ML-r²SCAN gives RbBaHgSb (P4/nmm, No. 129) a conduction-band effective mass of 0.34 m_0.
ML-r²SCAN predicts that MnBe₃ZnCo₂S₈ (P1̄, No. 2) has a conduction-band effective mass of 2.42 m_0.
ML-r²SCAN predicts that Co₂LaTaN₄ (Pmn2₁, No. 31) has a conduction-band effective mass of 1.80 m_0.
ML-r²SCAN predicts that Sr2Cu2HgPt3O12 (C2/m) has a conduction-band effective mass of 9.0 m_0.